Machine-learning estimates, not calculations

{"compound": "Im-3m W(111) on P6/mmm LaGa2(0001)", "method": "ML-predicted r²SCAN+rVV10", "work of separation (WoS) [J/m^2]": 4.34}
{"compound": "I4/m Ta4N5(100) on Fm-3m Ir(111)", "method": "ML-predicted r²SCAN+rVV10", "work of separation (WoS) [J/m^2]": 3.8}
{"compound": "P63/mmc Zr(10-10) on P63/mmc Nb2GaC(10-10)", "method": "ML-predicted r²SCAN+rVV10", "work of separation (WoS) [J/m^2]": 3.12}
{"compound": "Im-3m Mo(110) on P3112 V6C5(0001)", "method": "ML-predicted r²SCAN+rVV10", "work of separation (WoS) [J/m^2]": 6.06}